# Surrogate-model predictions for materials that may not exist (not calculations)

a (100)-oriented SnNi2 surface (space group Pnma) was studied in ML-DFT-r2SCAN, where its meta-GGA (r2SCAN) adsorption energy for *H equals -0.25 eV.

The (010) surface of ZrAs (space group Cmcm) was studied in ML-RPBE, where its RPBE ΔE_ads(*C) equals 1.28 eV.